The ML-estimated minimum direct gap of Al1.98Fe0.02O3 is 5.31 eV.